Surrogate-model predictions

compound	space group	system	method	result
baddeleyite-type hafnium oxide	-	Cu interstitial complexed with Be incorporated on the Hf sublattice	ML-HSE06	binding energy (positive if they attract) (Fermi level at the conduction band's bottom) 0.76 eV
hafnium silicate	#141	vanadium interstitial complexed with Nb incorporated on the Si sublattice	ML-predicted HSE06	binding energy (positive if they attract) (Nb_Si(0) + vanadium_i(0) → Nb_Si–vanadium_i(0)) 1.44 eV
gallium nitride	-	Co interstitial complexed with Ge incorporated on the Ga sublattice	ML-HSE06	binding energy (positive if they attract) (Ge_Ga(+1) + Co_i(+1) → Ge_Ga–Co_i(+2)) -0.54 eV
aluminum arsenide	-	O interstitial complexed with In incorporated on the Al sublattice	surrogate HSE06	binding energy (positive if they attract) (between neutral defects) -0.02 eV
HZO	#7	P incorporated on the O sublattice complexed with Al incorporated on the Hf sublattice, atomically ordered alloy	surrogate HSE06	binding energy (positive if they attract) (between neutral defects) 3.11 eV
4H-silicon carbide	-	Ga incorporated on the C sublattice complexed with Au incorporated on the C sublattice	ML-estimated HSE06	binding energy (positive if they attract) (Au_C(-2) + Ga_C(-1) → Au_C–Ga_C(-3)) -0.37 eV
alpha-quartz silica	-	vanadium interstitial complexed with the Cu interstitial	surrogate HSE06	binding energy (positive if they attract) (Cu_i(+2) + vanadium_i(+2) → Cu_i–vanadium_i(+4)) -2.08 eV
zinc-blende GaSb	F-43m	Ba on Ga's site next to a vacancy of Sb	ML-predicted HSE06	binding energy (positive if they attract) (Fermi level at the conduction band's bottom) 0.95 eV
IGZO	#10	Sr incorporated on the Zn sublattice complexed with B incorporated on the In sublattice, atomically ordered alloy	surrogate HSE06	binding energy (positive if they attract) (B_In(+1) + Sr_Zn(+1) → B_In–Sr_Zn(+2)) 0.8 eV
silicon	-	Ni interstitial complexed with the Cl interstitial	estimated HSE06	binding energy (positive if they attract) (Cl_i(0) + Ni_i(0) → Cl_i–Ni_i(0)) 0.32 eV
zinc oxide	-	missing O atom complexed with Te incorporated on the O sublattice	ML-HSE06	binding energy (positive if they attract) (Te_O(0) + v_O(0) → Te_O–v_O(0)) 0.57 eV
monoclinic zirconia	-	W incorporated on the Zr sublattice complexed with Nb incorporated on the Zr sublattice	ML-predicted HSE06	binding energy (positive if they attract) (Nb_Zr(+1) + W_Zr(+2) → Nb_Zr–W_Zr(+3)) -0.14 eV
zirconium silicate	#141	Y incorporated on the Zr sublattice complexed with P incorporated on the Zr sublattice	ML-estimated HSE06	binding energy (positive if they attract) (P_Zr(-1) + Y_Zr(-1) → P_Zr–Y_Zr(-2)) -0.04 eV
zinc-blende SiGe	-	Sn incorporated on the Ge sublattice complexed with Se incorporated on the Si sublattice, atomically ordered alloy	ML-HSE06	binding energy (positive if they attract) (Fermi level at the valence band's top) 0.19 eV
zinc-blende GaP	F-43m	S on P's site next to interstitial Co	estimated HSE06	binding energy (positive if they attract) (S_P(+1) + Co_i(-1) → S_P–Co_i(0)) 0.61 eV
alpha-alumina	-	missing O atom complexed with Na incorporated on the Al sublattice	ML-predicted HSE06	binding energy (positive if they attract) (Na_Al(0) + v_O(+2) → Na_Al–v_O(+2)) 1.57 eV
sinoite (disilicon dinitride oxide)	-	Zr incorporated on the Si sublattice complexed with Mg incorporated on the Si sublattice	ML-predicted HSE06	binding energy (positive if they attract) (Mg_Si(-2) + Zr_Si(0) → Mg_Si–Zr_Si(-2)) 0.16 eV
β-gallium oxide	-	Cu incorporated on the Ga sublattice complexed with Al incorporated on the Ga sublattice	ML-estimated HSE06	binding energy (positive if they attract) (Fermi level at mid-gap) 0.05 eV
rutile tin dioxide	#136	K incorporated on the Sn sublattice complexed with Ca incorporated on the Sn sublattice	ML-predicted HSE06	binding energy (positive if they attract) (Ca_Sn(0) + K_Sn(+1) → Ca_Sn–K_Sn(+1)) 2.34 eV
C	Fd-3m	Mg on C's site next to interstitial N	ML-HSE06	binding energy (positive if they attract) (between neutral defects) 4.26 eV
rhombohedral lanthanum aluminate	-	Re incorporated on the La sublattice complexed with Ge incorporated on the La sublattice	ML-predicted HSE06	binding energy (positive if they attract) (Ge_La(+1) + Re_La(+3) → Ge_La–Re_La(+4)) 0.25 eV
gallium arsenide	-	Te incorporated on the As sublattice complexed with Al incorporated on the Ga sublattice	ML-predicted HSE06	binding energy (positive if they attract) (between neutral defects) -0.01 eV
alpha-quartz germanium dioxide	#152	K interstitial complexed with the Fe interstitial	ML-HSE06	binding energy (positive if they attract) (between neutral defects) 0.86 eV
cubic boron arsenide	#216	Si incorporated on the B sublattice complexed with Ca incorporated on the B sublattice	estimated HSE06	binding energy (positive if they attract) (between neutral defects) 1.77 eV
cubic zinc sulfide	-	vanadium interstitial complexed with a missing Zn atom	ML-predicted HSE06	binding energy (positive if they attract) (Fermi level at mid-gap) 2.62 eV
aluminum nitride	-	W incorporated on the Al sublattice complexed with Be incorporated on the Al sublattice	ML-HSE06	binding energy (positive if they attract) (Fermi level at the valence band's top) 0.62 eV
2H-WSe2	P63/mmc	Re on W's site next to Ti on W's site	estimated HSE06	binding energy (positive if they attract) (Fermi level at the valence band's top) 0.26 eV
bixbyite indium oxide	#206	Si incorporated on the In sublattice complexed with S incorporated on the O sublattice	ML-predicted HSE06	binding energy (positive if they attract) (Fermi level at mid-gap) 0.49 eV
magnesium oxide	-	missing Mg atom complexed with Ge incorporated on the Mg sublattice	surrogate HSE06	binding energy (positive if they attract) (Fermi level at the conduction band's bottom) -0.55 eV